Surrogate-model predictions for real and hypothetical materials

- Au$_4$SrLa$_3$Ta$_2$Sb$_6$O$_{24}$ (space group R32): ML-r²SCAN V/N 15.2 Å³/atom
- Sc$_3$InNb$_2$ (space group P4/mmm): ML-r²SCAN σ$_{abs}$/V for a small spherical nanoparticle in water at λ = 400–700 nm 15.3 μm²/μm³
- K$_2$PrCdPH$_4$ (space group P2$_1$/m): ML-r²SCAN phonon free energy F$_{ph}$(100 K) 76.9 meV/atom
- Mg$_3$Pt$_8$Sn (space group R3m): ML-r²SCAN estimated E$_g$^SOC 0.00 eV
- SrNi$_3$Hf$_4$O$_{12}$ (space group Pm): ML-r²SCAN maximum thickness-shear electromechanical coupling coefficient k² 0.9 %
- Ca8Ir3Ag2 (space group Cmmm): ML-r²SCAN spectral position of the reflectivity minimum 452 nm
- tetragonal CaMoO$_4$(101) with a cubic Si(110) overlayer: ML-r²SCAN+rVV10 interfacial dipole 2.11 eV
- Zr$_3$PdGa$_5$ (space group P-62m): ML-r²SCAN ρ$_{calc}$ 7.76 g cm⁻³
- CaYPd4In2 (space group P-6m2): ML-r²SCAN interband part of Im ε(ω) at a photon energy of 0.5 eV 84
- Al$_2$Pd$_3$ZnGe$_4$ (space group P-4m2): ML-r²SCAN ⟨ε$_2$^inter⟩ (800–2500 nm) 39.4
- cubic Rb$_2$Se(110) with a cubic ScPt$_3$(110) overlayer: ML-r²SCAN+rVV10 closest atomic contact across the interface 2.53 Å
- BeCaB$_4$O$_8$ (space group Imm2): ML-r²SCAN maximum shear piezoelectric coefficient d 4.9 pC/N
- HfPt$_6$Ag$_5$ (space group Cmmm): ML-r²SCAN density of states at the Fermi level 0.369 per eV per atom
- Mg3Be4ON4 (space group R-3m): ML-r²SCAN ω$_{LO}$,max at Γ 977 cm⁻¹
- CdCu$_{15}$Ni$_{12}$Sb$_3$O$_{44}$ (space group C2): ML-r²SCAN+U volume scaling exponent of the magnetic moment 0.50
- O$_3$YAl$_8$ (space group R3m): ML-r²SCAN worst-axis ρ$_{0λ}$ 41.3 ×10⁻¹⁶ Ω m²
- Ru3Ni17Ge4 (space group P-62m): ML-r²SCAN absolute value of the spin polarization at E$_F$ 41.0 %
- spinel CdCo$_2$O$_4$, T/K = 300: ML-r²SCAN cutoff frequency for 50% of the phonon heat transport 79.3 cm⁻¹
- Ba8ZnSbTe18 (space group C2/c): ML-r²SCAN+rVV10 highest phonon frequency ω$_{max}$ 178 cm⁻¹
- Ba$_4$SrGaSb$_5$ (space group P-6m2): ML-r²SCAN universal elastic anisotropy index 0.187
- Sr$_2$Ca$_3$Hf$_2$ (space group P2$_1$/m): ML-r²SCAN minimum plasma frequency 1.18 eV
- amorphous Ge70Ta30 oxide: ML-r²SCAN+rVV10 (remark: a learned potential made the glass) average cation coordination number 4.55
- NaCrP$_2$O$_7$ (space group P2$_1$): ML-r²SCAN+U highest phonon frequency ω$_{max}$ 1277 cm⁻¹
- CsNaBa$_4$Ta$_6$O$_{20}$ (space group P4mm): ML-r²SCAN+rVV10 universal elastic anisotropy index 2.62